Within ML-r²SCAN, Cd4MnSe5 (Cm) is found to have a largest atomic magnetic moment of 4 Bohr magnetons.
Rh3Ni12Ru (P3m1) was studied in ML-r²SCAN, where its largest atomic magnetic moment equals 1.2 Bohr magnetons.
Within ML-r²SCAN, Cu3TaPt2 (R32) is found to have a largest atomic magnetic moment of 0.18 Bohr magnetons.
Ca2VO4 (I4/mmm) was studied in ML-r2SCAN+U, where its largest atomic magnetic moment equals 0.7 Bohr magnetons.